# A fitted model's guesses for materials that may not exist

Formula & Functional & Free energy of solute segregation to grain boundaries [eV] \\
\hline
potassium in cobalt at 600 K & ML-r²SCAN & -1.88 \\
yttrium in copper at 750 K & ML-r²SCAN & -1.42 \\
Ba in Ag at 500 K & ML-r²SCAN & -1.41 \\
iron in iridium at 850 K & ML-r²SCAN & -0.15 \\
potassium in nickel at 700 K & ML-r²SCAN & -1.99 \\
oxygen in aluminum at 400 K & ML-r²SCAN & -0.37 \\
hafnium in copper at 750 K & ML-r²SCAN & -0.83 \\
titanium in rhodium at 450 K & ML-r²SCAN & -0.17 \\
F in Ni at 850 K & ML-r²SCAN & -1.41 \\
zinc in rhodium at 900 K & ML-r²SCAN & -0.24 \\
K in Ag at 500 K & ML-r²SCAN & -0.86 \\
Sn in Cu at 400 K & ML-r²SCAN & -0.63 \\